Estimated by a model fitted to DFT

1. Si2N2O (Cmc21), O on N's site next to interstitial Fe: ML-HSE06 (remark: shallow levels aren't counted) -2/-3 thermodynamic level (from VBM) 6.33 eV
2. alpha-Al2O3 (R-3c), 1NN complex of O at an interstitial site with the F-on-O substitution: ML-predicted HSE06 binding energy evaluated at the valence band's top -0.31 eV
3. polar orthorhombic HfO2, interstitially diffusing Se, q = +2: estimated r2SCAN migration enthalpy 1.4 eV
4. GaN, interstitial Ta in the 0 charge state, wurtzite: ML-r2SCAN kinetic barrier to long-range diffusion 1.52 eV